Predictions of a model fitted to DFT for real and hypothetical materials:

Crystal; Symmetry; Method; Zero-point vibrational energy (ZPVE) [meV/atom]
Nb3Te2; I4/mmm, no. 139; ML-r2SCAN+rVV10; 28.0
BaRuSi4O10; P4/ncc, no. 130; ML-r2SCAN+U; 91